Estimates, from a fitted model

# ML-estimated volume per atom V₀ [Å³]; ML-estimated bulk modulus [GPa]
Al2 Ba4 F4 Mn1 S6, 22 55
Ag1 Cd2 Ga1 In6 Se13, 28 37.1
Ag1 F12 P2 V1, 14.0 17.2
Dy2 O7 Sr2, 14.6 115
LiH6C8Cl2Br2O5, 13.5 12.2
ordered Ge0.5Si1.5Mg, 20 65
Cl1 Cu1 O3 P1, 15.0 26.2
As1 Au1, 21 63
Br1 Nb1 O8 Pr4, 15.7 98
RhSb1.8Te1.2, 25 92
Ca5Si3O12F, 12.8 105
Ba5 Fe2 O12 Pb2, 15.8 104
ordered K1.5Li0.5BaSe6, 30 21.3
CdBi, 30 34.9
Bi(LaO2)3, 17.4 100
B3 In2 Na1 O8, 10.9 103